Estimates, from a fitted model

For each compound: ML-estimated transverse sound velocity [mm/μs]; ML-estimated volume per atom [Å³]; ML-estimated modulus of elasticity [GPa]; ML-estimated shear modulus [GPa]; ML-estimated incompressibility [gigapascals]
Cd0.25Hg0.75Te | 1.40, 33.7, 37.8, 15, 41.6
Sc0.99Mg0.01 | 3.14, 25.0, 76, 30, 56
NaAg3Se2 | 1.41, 21.9, 35.0, 13, 43.2
NaZn2S4 | 2.29, 21.2, 43.3, 16, 35.5
ZrN0.907In0.0281 | 4.53, 12.39, 357, 150, 225
Mn3Nb2O8 | 3.20, 11.61, 149, 57, 150
FeBiTeO | 1.77, 20.8, 62, 24, 56
SrPd0.02Fe1.98As2Sn0.015 (#139) | 2.36, 19.08, 85, 33, 64
KAg3Cl4 | 1.25, 24.4, 19.2, 7.2, 28.1
Hg2Si0.44Sn0.165Sr0.385Bi0.01 | 1.25, 23.9, 43.5, 16, 49.9
Al3SiW2 | 3.42, 14.61, 270, 110, 189
HfBi2 | 1.71, 26.6, 93, 35, 79
LuHf0.97Co0.03Sb | 2.00, 23.6, 116, 45, 92